Estimates, from a fitted model

Columns: ML-estimated Debye temperature [K]; ML-estimated Young's modulus [GPa]; ML-estimated thermal conductivity κ [W/(m K)]; ML-estimated bulk modulus [GPa]; ML-estimated average atomic volume [Å³]
TiCoTm: 247 77 4.2 90 18.29
Al1 B1 Nb1: 643 334 39 190 12.51
Si3Cu: 502 143 11 100 17.20
YbGe2Au3 (F-43m): 158 67 18 100 19.22
B2 Ge1 Mo5: 484 361 22 270 12.71
Co2 Nb1 Rh2: 402 277 28 230 13.38
Yb7MgCo4Ge12: 284 123 4.2 100 18.40
Fe2 Ge1 Li1: 417 153 12 120 12.06
La2 Ni3 Sb5: 258 104 13 80 22.2
B1 Ru1 Ta1 (Ima2): 430 402 18 310 12.08
Ce1 P1 Sb3: 211 76 2.7 63 26.6
Cr1 O2 Tl1 (R3m): 320 129 4.2 120 13.19
Sb2Rh3S2: 277 126 4.3 110 17.97
Sc1 Ti2: 364 95 15 80 19.78
TiCoSb₀.₉₅P₀.₀₅ (F4̄3m): 421 199 19 140 16.75
Ni6 Os1 W6: 409 359 23 290 13.24
Au1 Hf1 P2: 282 143 12 140 17.24
B2 Pd2 Ta1: 352 255 21 250 11.53
DyIn5Se (P4/mmm): 185 66 25 52 25.2
CsC3O3N6.72Nb0.28: 217 18.8 2.1 14 15.33
B1 Ge1 Mo1: 575 363 22 210 12.13
In0.0571Au2Pb0.8939: 135 58 17 90 20.5
Ge3 Ni1 Sr1: 321 107 29 77 19.12
Al5 Li2 Pr1: 471 116 28 66 18.58